Estimates from a network trained on simulations for materials that may not exist.

crystal  symmetry  functional  result
(001)-oriented WS₂ surface  Cmcm  ML-r2SCAN+rVV10  surface energy per unit area 0.19 J/m2
Sr₃CuPtO₆  C2/c  ML-DFT (r2SCAN)  CBM effective mass 16.8 m_0